Estimates for ideal, clean interfaces

ML-r2SCAN+rVV10 run on Pd3Sn (110)/La2TiO5 (100) interface (remark: this method failed a lab check: work of separation) finished: ideal work of separation = 1.47 J/m2
ML-r2SCAN+rVV10 run on tungsten disilicide (001) with a barium (110) overlayer (remark: this method has passed no lab check, and failed one on pairs that react) finished: ideal work of separation = 2.32 J/m2
ML-r2SCAN+rVV10 run on Ag5SbS4 (110)/silver indium selenide (101) interface finished: ideal work of separation = 0.46 J/m2
ML-r2SCAN+rVV10 run on Ru2Si (001)/vanadium diboride (10-12) interface finished: ideal work of separation = 4.6 J/m2
ML-r2SCAN+rVV10 run on yttrium platinum antimonide (100)/bismuth dioxide (11-1) interface finished: ideal work of separation = 2.44 J/m2
ML-r2SCAN+rVV10 run on P-3m1 Ta2C(0001) on R-3c Al2O3(01-12) (remark: this method failed a lab check: work of separation) finished: ideal work of separation = 2.32 J/m2
ML-r2SCAN+rVV10 run on Nb3Au (110)/Mg3Nb6O11 (11-20) interface (remark: this method failed a lab check: work of separation) finished: ideal work of separation = 3.07 J/m2
ML-r2SCAN+rVV10 run on P6/mmm FeSn(10-10) on P3121 Se(10-10) (remark: this method failed a lab check: work of separation) finished: ideal work of separation = 1.82 J/m2